A machine-learned model estimated all of the following values to approximate the stated functional; they are not calculations or measurements. Some random noise has been added.

Result for a substitutional C atom placed at the copper (fcc)-on-silicon (100) interface (remark: an idealized interface), estimated r²SCAN level, segregation energy (energy change on moving the dopant from inside the semiconductor to its most stable interface site): -0.32 eV.
In estimated r2SCAN+rVV10, the relaxed work of separation associated with an overlayer of tin (100) on β-silicon nitride-type silicon nitride (0001) with 8.7 atoms/nm² of C at the buried interface (remark: this method failed its lab check) is about 0.37 J/m^2.
Our estimated r²SCAN estimate of the solute segregation energy (energy with the dopant at its preferred interface site less that with it in the semiconductor) for an interface between antimony and silicon (100) containing Mg occupying one Si site (remark: an idealized interface) is -1.97 eV.
Property: bulk-to-interface transfer energy (dopant energy at the best interface site minus that in the semiconductor); system: an interstitial Mn atom at the boundary between germanium (110) and a film of nickel disilicide (fluorite type) (remark: an idealized interface); estimated r²SCAN value: -3.51 eV.
The segregation energy (minimum dopant energy over interface sites minus its energy within the semiconductor) obtained with estimated r²SCAN for the Si_Ge substitutional defect located at the germanium (100)/HfRh boundary (remark: an idealized interface) is -0.4 eV.
For Ag on Ge's site next to Fe on Ge's site in diamond-cubic Ge (Fd-3m), estimated HSE06 gives the Eb (neutral defects, isolated defects minus complex) as about 0.3 eV.
If you need the relaxed work of separation for the ruthenium (0001)/B-terminated scandium diboride (11$\bar{2}$1) interface with 5.6e14 atoms/cm² of Mn (remark: this method has passed no lab check, and failed one on pairs that react), estimated r2SCAN+rVV10 gives 4.95 J/m^2.
Checked the estimated r²SCAN solute segregation energy (energy with the dopant at its preferred interface site less that with it in the semiconductor) for a single Li interstitial in the interfacial region of pentavanadium trisilicide/SiGe (100) (remark: an idealized interface) and got about -1.26 eV.
We report the estimated r²SCAN relaxed work of separation (impurity left on the energetically preferred surface) for lead (001)/tungsten dioxide (111) with 11.9 S atoms per square nanometre between film and substrate (remark: not checked against measurements) as 0.6 J/m^2.
The short answer is that the estimated r²SCAN dopant segregation energy for an interstitial Pd atom at an interface site in the dinickel germanide/germanium (100) stack (remark: an idealized interface) is about -1.85 eV.
In this work, the incremental interstitial binding energy for the complex formed when interstitial Li joins a vacancy whose nearest neighbours include one Bi in diamond-cubic Ge (Fd-3m) (remark: all defects neutral) at the estimated HSE06 level is 1.6 eV.
In the estimated HSE06 description of a Bi–Sb defect pair (BiCd–SbTe) in zinc-blende CdTe, the binding energy (positive if they attract) (between neutral defects) is 1.54 eV.
For antimony (0001) in contact with Nb-terminated niobium diboride (0001) across an interface containing a sheet density of 2.8e14 Cl atoms per cm² (remark: not checked against measurements), the film-substrate work of separation (including relaxation, with the impurity remaining on the surface where it is more stable) at the estimated r²SCAN level of theory is about 1.07 J/m^2.
Going by estimated HSE06, the binding energy of the complex for neutral pair from neutral constituents (positive if bound) for indium replacing silicon next to carbon in an interstitial position in zinc blende SiGe (F4̄3m, #216, an ordered alloy) should be 0.85 eV.
What does estimated HSE06 give for the E$_{bind}$ (energy released on pairing) for neutral defects of a defect pair of a substitutional Mg atom and a substitutional Zn atom ($\mathrm{Mg_{Ge}}$–$\mathrm{Zn_{Ge}}$) in Ge? 0.89 eV.
Question: For an overlayer of aluminum (001) on corundum-type alumina (0001) with Cr at a dose of 5.1e14 cm^-2 at the buried interface (remark: not checked against measurements), what is the work of separation (relaxed separated slabs minus the joined interface, per unit area, with the impurity on its preferred side) in estimated r²SCAN? Answer: 1.2 J/m^2.
